Estimated by a model fitted to DFT

compound & functional & remark & result \\
\hline
P63/mmc Pt2Si3(0001) on P63/mmc InGaO3(10-10) & surrogate r2SCAN+rVV10 & this method failed a lab check: work of separation & work of separation (WoS) 1.65 J/m2 \\
LiPd(10-11) (P-6m2)/SiO2(10-10) (P3221) interface & surrogate r2SCAN+rVV10 & this method failed a lab check: work of separation & work of separation (WoS) 3.22 J/m2 \\
P6/mmm YCu5(11-21) on Pnma IrSi(101) & surrogate r2SCAN+rVV10 & - & work of separation (WoS) 3.18 J/m2 \\
Pnma PdGe(011) on Pbcm PbO(100) & surrogate r2SCAN+rVV10 & this method failed a lab check: work of separation & work of separation (WoS) 0.47 J/m2 \\
Te2O5(10-1) (P21)/SnO2(100) (P42/mnm) interface & surrogate r2SCAN+rVV10 & - & work of separation (WoS) 1.88 J/m2 \\
Nb3Ge(111) (Pm-3n)/InSiTe3(0001) (P-31m) interface & surrogate r2SCAN+rVV10 & this method failed a lab check: work of separation & work of separation (WoS) 2.38 J/m2 \\
Ce(111) on a HfO2(001) (baddeleyite type) substrate & surrogate r2SCAN+rVV10 & this method failed a lab check: a work of adhesion's change between two substrates & interfacial cleavage energy 2.11 J/m2 \\
NdGa2(0001) (P6/mmm)/AlNbO4(20-1) (C2/m) interface & surrogate r2SCAN+rVV10 & this method failed a lab check: work of separation & work of separation (WoS) 1.77 J/m2 \\
SrRuO3(010) (Pnma)/MgGeP2(100) (I-42d) interface & surrogate r2SCAN+rVV10 & this method failed a lab check: work of separation & work of separation (WoS) 2 J/m2 \\
Dy(10-10) (P63/mmc)/BaMoO3(100) (Pm-3m) interface & surrogate r2SCAN+rVV10 & - & work of separation (WoS) 3.13 J/m2 \\
NbB(010) (Cmcm)/Ni2B(101) (I4/mcm) interface & surrogate r2SCAN+rVV10 & - & work of separation (WoS) 5.27 J/m2 \\
W2B(211) (I4/mcm)/AgCuS(010) (Cmcm) interface & surrogate r2SCAN+rVV10 & this method failed a lab check: work of separation & work of separation (WoS) 2.99 J/m2 \\
Cr2AlC(0001) (P63/mmc)/InSe(0001) (P63/mmc) interface & surrogate r2SCAN+rVV10 & this method failed a lab check: work of separation & work of separation (WoS) 1.31 J/m2 \\
Fe2B(001) (I4/mcm)/LuIr2(100) (Fd-3m) interface & surrogate r2SCAN+rVV10 & - & work of separation (WoS) 4.57 J/m2 \\
Na(110) (Im-3m)/BaTiO3(100) (Amm2) interface & surrogate r2SCAN+rVV10 & this method failed a lab check: work of separation & work of separation (WoS) 1.27 J/m2 \\
Al(001) on LiCl(001) (rock salt structure) & surrogate r2SCAN+rVV10 & this method failed a lab check: a work of adhesion's change between two substrates & interfacial cleavage energy 0.24 J/m2 \\
TaN(100) (Fm-3m)/Ag(110) (Fm-3m) interface & surrogate r2SCAN+rVV10 & - & work of separation (WoS) 1.6 J/m2 \\
R-3c InF3(0001) on P-3m1 CaCd2P2(10-11) & surrogate r2SCAN+rVV10 & - & work of separation (WoS) 0.81 J/m2 \\
Pmmn CuTe(001) on P63/mmc MoSe2(0001) & surrogate r2SCAN+rVV10 & this method failed a lab check: work of separation & work of separation (WoS) 0.29 J/m2 \\
Ir(110) (Fm-3m)/Li(100) (Im-3m) interface & surrogate r2SCAN+rVV10 & - & work of separation (WoS) 3.76 J/m2 \\
P63/mmc VP(10-10) on P63/mmc Zn(10-10) & surrogate r2SCAN+rVV10 & - & work of separation (WoS) 1.69 J/m2 \\
Er(0001) (P63/mmc)/ZrSi2(001) (Cmcm) interface & surrogate r2SCAN+rVV10 & - & work of separation (WoS) 3.04 J/m2 \\
MoSe2(0001) (P63/mmc)/CdBr2(0001) (P63mc) [4H polytype] interface & surrogate r2SCAN+rVV10 & - & work of separation (WoS) 0.21 J/m2 \\
YGe(111) (Cmcm)/Cu(100) (Fm-3m) interface & surrogate r2SCAN+rVV10 & - & work of separation (WoS) 2.39 J/m2 \\
Pa(110) (I4/mmm)/ScSb(100) (Fm-3m) interface & surrogate r2SCAN+rVV10 & - & work of separation (WoS) 2 J/m2 \\
NbGa3(001) (I4/mmm)/CaAg(111) (Cmcm) interface & surrogate r2SCAN+rVV10 & - & work of separation (WoS) 1.83 J/m2 \\
Lu(0001) (P63/mmc)/K2S(111) (Fm-3m) interface & surrogate r2SCAN+rVV10 & this method failed a lab check: work of separation & work of separation (WoS) 0.48 J/m2 \\
Re(10-10) (P63/mmc)/PtSb(10-11) (P63/mmc) interface & surrogate r2SCAN+rVV10 & - & work of separation (WoS) 3.19 J/m2 \\
P21/m Nb2Se3(10-1) on Fm-3m NdSb(100) & surrogate r2SCAN+rVV10 & - & work of separation (WoS) 0.66 J/m2 \\
Al(001) on a scheelite-structured HfGeO4(001) substrate & surrogate r2SCAN+rVV10 & this method failed a lab check: a work of adhesion's change between two substrates & interfacial cleavage energy 1.53 J/m2 \\
Nb(100) (Im-3m)/NbGe2(10-10) (P6222) interface & surrogate r2SCAN+rVV10 & - & work of separation (WoS) 4.13 J/m2 \\
NdSe(100) (Fm-3m)/Au(111) (Fm-3m) interface & surrogate r2SCAN+rVV10 & - & work of separation (WoS) 1.89 J/m2 \\